Estimates, from a fitted model

Columns: ML-estimated fundamental band gap [eV]; ML-estimated formation enthalpy per atom [eV/atom]
cobalt iridium rhodium oxide (CoIrRhO₄) | 1.85 -1.04
copper manganese nitride (CuMnN₂) | 1.08 -0.05
cesium yttrium copper iodide (Cs₂YCu₂I₉) | 2.41 -1.15
Pr₁.₉₇Sb₀.₀₃Te₄O₁₁ | 3.62 -1.99
In6SbAs4P | 0.35 -0.27
rubidium lutetium copper selenide (RbLu₂Cu₃Se₅) | 1.70 -1.24
MnAs₂C₂S₂ | 2.60 0.07
KSi₂N₃ (C2/c, no. 15) | 5.10 -1.21
tin sulfide (SnS₃) | 1.96 -0.49
RbNd0.75La0.25S2 | 3.56 -2.09
Sn₀.₀₂Bi₁.₉₈Te₂Se (R-3m, no. 166) | 0.29 -0.21
Ag₀.₉₂H₀.₀₈RhO₂ | 1.68 -0.69
Ag₃Nb₃Zr₂Rb₆Se₁₆ | 1.32 -1.12
RbYZnTe3 | 1.75 -1.24
LiCeS3 | 2.01 -1.77
NiO0.91F0.09 (R-3m) | 3.76 -1.32